# Learned estimates of DFT results for known or invented materials (not first-principles results)

ML-r²SCAN predicts that GeNb2O6 (No. 146) (remark: without LO-TO splitting) has a highest zone-center phonon of 914 cm⁻¹.

ML-r²SCAN+U predicts that the (21-31) surface of LiAuF6 (lithium hexafluoroaurate) (No. 148) has an ionization energy of 9.72 eV.

ML-r²SCAN with hybrid band edges gives the a-NdAlO3/4H-SiC interface (remark: a learned potential made the glass; this method failed a lab check; 4f levels left out) an electron barrier of 0.67 eV.

ML-HSE06 gives the (010) surface of GaN (Fmm2) (from the bulk band edges) an ionization energy of 6.51 eV.

ML-r²SCAN gives LaScInGa (No. 99) a predicted band gap of 0.00 eV.

ML-r²SCAN+rVV10 with HSE06 band edges gives a hexagonal MgB2(10-10) contact on double perovskite Ca3WO6(010) (remark: this method failed a lab check) an electron barrier of 0.47 eV.

ML-r²SCAN with HSE06 band edges predicts that a vacant Nb site in Y3NbO7 (No. 199) (in the growth that favours it most) (remark: further charges may be stable) has a formation energy with Fermi level in mid gap of 3.79 eV.

ML-HSE06 gives AgZnCo2F8 (No. 65) a predicted band gap of 1.06 eV.

ML-RPBE gives the Nb2CTeSe (0001) surface (No. 150) an adsorption energy of C by RPBE of 4.49 eV.

ML-r²SCAN+rVV10 predicts that Ge2MgSe3 (No. 164) has a bulk modulus of 64 GPa.

ML-r²SCAN+rVV10 predicts that amorphous As29Ge18Se53 (remark: a learned potential made the glass) has a Young's modulus of 17.5 GPa.

ML-HSE06 + spin-orbit coupling gives the junction between InGaP (75% In) and InGaSb (31.25% In) (substrate: GaAs(001)) (remark: this method failed a lab check) a hole barrier from the first layer into the second of -1.58 eV.